Surrogate-model predictions

estimated r²SCAN predicts that Bi migration by the vacancy mechanism in SiC [F-43m] (3C, on C's site, paired with a vacancy of C, charge -2) has a migration barrier of 4.91 eV.
estimated HSE06 gives gold hopping between interstitial positions in zinc oxide (ZnO) (-1 charge state) a migration barrier of 0.95 eV.
ML-predicted HSE06 predicts that carbon hopping between interstitial positions in gallium antimonide (GaSb) (-2 charge state) has a migration barrier of 0.82 eV.
ML-HSE06 gives carbon hopping between interstitial positions in rutile GeO<sub>2</sub> (+2 charge state) a migration barrier of 1.62 eV.
ML-r²SCAN gives S migration by the vacancy mechanism in ZnTe [F-43m] (zinc-blende, on Te's site, paired with a vacancy of Te, charge 0) a migration barrier of 1.95 eV.
estimated r²SCAN gives Pd migration by the interstitial mechanism in Sc2O3 [Ia-3] (bixbyite, charge +2) a migration barrier of 1.89 eV.
ML-estimated HSE06 gives Br migration by the interstitial mechanism in ZnSe [F-43m] (zinc-blende, charge -1) a migration barrier of 0.93 eV.
ML-r²SCAN gives palladium hopping between interstitial positions in zinc blende BAs (+2 charge state) a migration barrier of 1.61 eV.